Estimated by a model fitted to DFT

LaCuO₃(011̄2) (R3̄c)/V₃B₂(201) (P4/mbm) interface; estimated r2SCAN+rVV10; W_sep: 6.4 J/m^2